ML-HSE06 predicts that Bi1 Ho3 O6 (space group Cccm) has a high-frequency dielectric constant of 4.3.

ML-r²SCANh predicts that Ca1 O11 Ta4 (space group P6322) has a high-frequency dielectric constant of 4.5.

ML-HSE06 predicts that Mn2 O6 Te1 (space group R3) has a high-frequency dielectric constant of 5.9.

ML-r²SCAN+U and HSE06 predicts that Al4 Ca1 O16 Te2 V2 (space group P-1) has a high-frequency dielectric constant of 3.6.